Estimated by a model fitted to DFT

Fm-3m nickel (111) on P4/mmm SrNb4O6 (001) by ML-predicted r2SCAN+rVV10 → work of separation W_sep 1.75 J/m2
Pm-3m ScAl3(110) on P-3m1 La2O3(01-11) by ML-predicted r2SCAN+rVV10 (remark: this method failed a lab check: work of separation) → work of separation W_sep 1.18 J/m2
rhodium (111)/Y-terminated aluminium diboride-structured yttrium diboride (0001) stack by ML-predicted r2SCAN+rVV10 (remark: this method has passed no lab check, and failed one on pairs that react) → work of separation W_sep 4.29 J/m2
P-3m1 tantalum hemicarbide (10-10) on Pbcm thallium fluoride (100) by ML-predicted r2SCAN+rVV10 (remark: this method failed a lab check: work of separation) → work of separation W_sep 1 J/m2
Pbcm thallium fluoride (100) on F-43m beryllium sulfide (110) by ML-predicted r2SCAN+rVV10 → work of separation W_sep 0.24 J/m2
P213 zirconium oxysulfide (110) on Cmc21 strontium pyroniobate (010) by ML-predicted r2SCAN+rVV10 → work of separation W_sep 1.29 J/m2
R-3 Mo3Te4 (10-11) on Fm-3m cesium hydride (100) by ML-predicted r2SCAN+rVV10 (remark: this method failed a lab check: work of separation) → work of separation W_sep 0.46 J/m2
R-3m PdCoO2 (0001) on Pbcm thallium fluoride (100) by ML-predicted r2SCAN+rVV10 (remark: this method failed a lab check: work of separation) → work of separation W_sep 1.55 J/m2
Fd-3m LaRu2 (110) on P2/c Lu2WO6 (001) by ML-predicted r2SCAN+rVV10 (remark: this method failed a lab check: work of separation) → work of separation W_sep 2.46 J/m2
Cmcm BaCu4S3 (010) on Fm-3m ceria (111) by ML-predicted r2SCAN+rVV10 → work of separation W_sep 0.62 J/m2
P21/m Ta2Se3 (10-1) on R-3m PdCoO2 (01-15) by ML-predicted r2SCAN+rVV10 → work of separation W_sep 1.26 J/m2
Fd-3m magnesium indium sulfide (100) on I4/mmm calcium peroxide (001) by ML-predicted r2SCAN+rVV10 → work of separation W_sep 0.32 J/m2
I4/m Nb5Te4 (110) on P63/mmc cobalt (10-11) by ML-predicted r2SCAN+rVV10 → work of separation W_sep 1.94 J/m2
Pnma dicobalt silicide (001) on F-43m gallium antimonide (110) by ML-predicted r2SCAN+rVV10 (remark: this method failed a lab check: work of separation) → work of separation W_sep 2.29 J/m2
P4/nmm zirconium silicon selenide (001) on Pna21 bismuth indate (110) by ML-predicted r2SCAN+rVV10 (remark: this method failed a lab check: work of separation) → work of separation W_sep 0.33 J/m2
Pm-3m TmIn3 (110) on I4/mcm Ir3Si (101) by ML-predicted r2SCAN+rVV10 → work of separation W_sep 3.33 J/m2
P4/mmm SrNb4O6 (001) on C2/m Pt3Si (11-1) by ML-predicted r2SCAN+rVV10 → work of separation W_sep 1.99 J/m2
I4/mcm dicobalt boride (101) on P-6m2 zirconium monotelluride (11-20) by ML-predicted r2SCAN+rVV10 → work of separation W_sep 2.69 J/m2
P4/mmm SrNb4O6 (001) on Pm-3m TmIn3 (100) by ML-predicted r2SCAN+rVV10 → work of separation W_sep 1.3 J/m2
Fd-3m ScNi2(111) on R-3m Ge4As2Te7(0001) by ML-predicted r2SCAN+rVV10 (remark: this method failed a lab check: work of separation) → work of separation W_sep 2.36 J/m2
Pm-3m CuAu3(111) on Fm-3m Al(110) by ML-predicted r2SCAN+rVV10 → work of separation W_sep 2.52 J/m2
P42/mnm MoO2(100) on Pnma Ni2Si(001) by ML-predicted r2SCAN+rVV10 → work of separation W_sep 1.71 J/m2
Sc(0001) on BiOCl(001) (matlockite structure) by ML-predicted r2SCAN+rVV10 (remark: this method failed a lab check: a work of adhesion's change between two substrates) → work of separation W_sep 1.69 J/m2
P63/mcm Ti5Si3(10-10) on Pnnm CaCl2(010) by ML-predicted r2SCAN+rVV10 (remark: this method failed a lab check: work of separation) → work of separation W_sep 1.06 J/m2